Properties predicted by machine learning for possibly hypothetical materials (not simulated directly):

Crystal, Space group, System, Functional, Remark, Result
cubic BaMoO₃(100) on top of rhombohedral Sb₂Te₃(0001), -, -, ML-r2SCAN+rVV10 with HSE06 band edges, this method failed a lab check, electron barrier -0.4 eV
Ba2NiCuAs2, P-6m2, -, ML-DFT (r2SCAN), -, plasma frequency 2.9 eV
(011)-oriented C₈H₇NdO₉ surface, #2, from the bulk band edges, ML-hybrid DFT (HSE06), 4f levels left out, ionization energy 7.5 eV
TmLa2Bi3, P-3m1, -, ML-DFT (r2SCAN), -, phonon-limited resistivity at 300 K 37 μΩ cm
tetragonal Mo₅Ge₃(110) with a cubic RbBr(110) overlayer, -, -, ML-r2SCAN+rVV10, this method failed a lab check, work of separation 0.6 J/m²
amorphous Zn63In27Ge10 oxide, -, -, ML-r2SCAN+rVV10, a learned potential made the glass, formation energy -1.6 eV/atom
ZrMo₂/AlGaN₂(0001) stack, -, -, ML-DFT (r2SCAN), -, interface energy -0.8 J/m²
LuMn2AlO5, Cc, -, ML-r2SCAN+U, without LO-TO splitting, highest zone-center phonon 763 cm⁻¹
CdPtXe₄F₁₄, #79, -, ML-DFT (r2SCAN), -, electronic permittivity by r2SCAN 2.8
amorphous ZrO₂-TiO₂-TeO₂ (molar ratio 54:27:19), -, -, ML-r2SCAN with HSE06's shift, a learned potential made the glass; this method failed a lab check, estimated Tauc gap 4.0 eV
Bi₂Te₃ monolayer on a Cd(0001) electrode, -, -, ML-r2SCAN+rVV10 with HSE06 band edges, this method failed a lab check, electron barrier -0.8 eV
Ba₁₀Bi₄O₃, #81, -, ML-DFT (r2SCAN), -, formation energy -1.7 eV per atom
Sc₆In₅Ga, #65, -, ML-DFT (r2SCAN), -, bulk modulus 73 GPa
Ca₃SnSe₄, #13, -, ML-r2SCAN and r2SCAN+rVV10, -, static dielectric constant 26
Bi16SiO19(SeO3)7, P1, -, ML-hybrid DFT (HSE06), -, estimated band gap 3.9 eV
P42/mnm IrO2(101) on P63/mmc Pt2Si3(0001), -, -, ML-r2SCAN+rVV10, this method failed a lab check, work of separation 3.0 J/m²
amorphous Si₀.₇₄Mg₀.₁₇Sc₀.₀₉O₁.₅₅N₀.₁₅, -, -, an ML model of a learned potential, -, density 2.5 g/cm³
(011̄)-oriented Na₂Al₄CrSiBiO₁₄ surface, #2, -, ML-RPBE, -, adsorption energy of H by RPBE -2.4 eV
amorphous Te₅₀As₃₃Sb₁₀N₇, -, -, ML-r2SCAN+rVV10, a learned potential made the glass, formation energy 0.1 eV/atom
Rb₂Sc₂In₂Te₇, #156, -, ML-DFT (r2SCAN), -, electron effective mass 0.3 electron masses
cubic FeNi₃(100) on top of wurtzite-kesterite Ag₂ZnSiS₄(010), -, -, ML-r2SCAN+rVV10 with HSE06 band edges, this method failed a lab check, electron barrier 1.2 eV
monolayer Sb2Te3 on NbSe2, -, -, ML-r2SCAN+rVV10, -, unrelaxed work of separation 0.3 J/m²
Pd₅Zn₃, #55, -, ML-DFT (r2SCAN), -, plasma frequency 4.5 eV
BaAu2AlS4, I222, -, ML-r2SCAN+rVV10, -, plasma frequency 2.0 eV
Mg₆NiC₃, #206, -, ML-DFT (r2SCAN), -, shear modulus 50 GPa
NaSc₂SnO₂, #164, -, ML-r2SCAN+U, -, shear modulus 52 GPa
CuSr31O32, Fmm2, -, ML-DFT (r2SCAN), -, formation energy -2.9 eV per atom
Ba(110)/LaB₆(111) (calcium hexaboride type) interface, -, -, ML-r2SCAN+rVV10, this method failed a lab check, work of separation 1.3 J/m²
orthorhombic Sr₂Sn(100)/4H-CdBr₂(0001) heterointerface, -, -, ML-r2SCAN+rVV10 with HSE06 band edges, -, valence offset (film less substrate) 3.8 eV
"InAs/CdSSe (Se fraction 0.25) heterostructure, (001) orientation, at the in-plane lattice constant of InP", -, -, ML-HSE06 + SOC, this method failed a lab check, hole barrier from the first layer into the second 1.3 eV
4H-SiC/a-Er₀.₇Hf₀.₃ON₀.₄₃ interface, -, -, ML-r2SCAN with hybrid band edges, a learned potential made the glass; this method failed a lab check; 4f levels left out, electron barrier -0.1 eV
"LaScO₃/LaIn₀.₅Lu₀.₅O₃ heterostructure, (001) orientation, at the in-plane lattice constant of AgTaO₃", -, -, an ML model of a dielectric-dependent hybrid + SOC, this method failed a lab check, electron barrier from the first layer into the second 0.1 eV